Every entry in this file is a machine-learned estimate of what the listed functional would return, not a calculated or measured result. Some random noise has been added.

With the ML-predicted r²SCAN functional, the interfacial segregation energy for a single As atom replacing Si at the interface of Zr5Ge3 on SiGe(110) (remark: an idealized interface) works out to about -1.58 eV.
For reference, the ML-predicted HSE pair binding energy (neutral defects, positive means attraction) for a defect pair of the C interstitial and a Co-on-Ge substitution in zinc blende Si₀.₅Ge₀.₅ (F4̄3m, an ordered alloy) is 2.2 eV.
Turning to an interface between a-Lu0.8Ti0.2O1.6 and Si(100) containing substitutional Se (remark: an idealized interface; a learned potential made the glass), the ML-predicted r²SCAN segregation energy per dopant atom amounts to -1.3 eV.
For the vacancy-dopant cluster NV in Si after capturing a single Ru interstitial (remark: all defects neutral), the ML-predicted HSE stepwise interstitial binding energy is 3.63 eV.
Next is As substituting for Si at the junction of ZrGe2 and SiGe(100) (remark: an idealized interface), where ML-predicted r²SCAN puts the bulk-to-interface segregation energy at -0.27 eV.
ML-predicted r²SCAN puts the relaxed adhesion energy (work per area to split the interface, minimized over which surface keeps the impurity) for RuAl(110) in contact with NaCl(110) across an interface containing 0.83 ML of O (remark: not checked against measurements) at 0.40 J/m2.
We consider the Sb-Nb pair (Sb_As–Nb_i) in CuAu-I ordered InGaAs2 (P-4m2, No. 115, ordered mixed crystal), for which the ML-predicted HSE binding energy (positive if they attract) (between neutral defects) is 0.2 eV.
Question: For the chlorine–gold complex (Cl_N–Au_i) in cubic BN (F-43m), what is the binding energy of the complex for neutral defects (positive = bound) in ML-predicted HSE? Answer: about 3.0 eV.
System: a dopant-vacancy complex of composition Be2TeV in Si; functional: ML-predicted HSE; total complex binding energy (summed formation energies of the neutral constituents minus that of the neutral cluster): 6.2 eV.
For a system consisting of YIn3 (relaxed from COD 1539399) on Si(100) with Be occupying one Si site at the interface (remark: an idealized interface), the ML-predicted r²SCAN segregation energy (dopant energy at the best interface site minus that inside the semiconductor) is -1.7 eV.
With ML-predicted HSE, the interstitial-to-cluster binding energy for interstitial Cl attached to a vacancy whose nearest neighbours include three Mg in α-germanium (remark: all defects neutral) is 4.4 eV.
In this work, the film-substrate work of separation (including relaxation, with the impurity remaining on the surface where it is more stable) for a layer of RuAl(110) on a substrate of W-ended WC(0001) with Cl at 0.50 monolayer coverage sandwiched between them (remark: not checked against measurements) at the ML-predicted r²SCAN level is 0.24 J/m2.
Here the best-site segregation energy for a single Ru interstitial at the interface that SiGe(100) forms with Tm (remark: an idealized interface) is given by ML-predicted r²SCAN as about -2.4 eV.
In the case of Cu(111) on TiSi-ended Ti5Si3(10-11) with 0.62 ML of B between them (remark: not checked against measurements), the work of separation after relaxation from ML-predicted r²SCAN is 2.24 J/m2.
This section concerns an interstitial Cu atom in the interfacial region of RhSi/Si(110) (remark: an idealized interface), whose solute segregation energy (energy with the dopant at its preferred interface site less that with it in the semiconductor) in ML-predicted r²SCAN is about -1.9 eV.
What does ML-predicted r²SCAN give for the minimum segregation energy (interface minus semiconductor interior, at the most favourable site) of Sc5Si3 (Mn5Si3 type) on Si(111) with one Na atom in an interstitial position at the interface (remark: an idealized interface)? -0.7 eV.
Within the ML-predicted r²SCAN approximation, the solute segregation energy (energy with the dopant at its preferred interface site less that with it in the semiconductor) for the Hf_i defect at the junction of Ti3Pt5 and Si(110) (remark: an idealized interface) takes the value -3.23 eV.
For the Al-Zr pair (Al_{Si}–Zr_{Si}) in zinc-blende SiGe (ordered mixed crystal), the ML-predicted HSE association energy (neutral defects, positive if bound) is 0.6 eV.
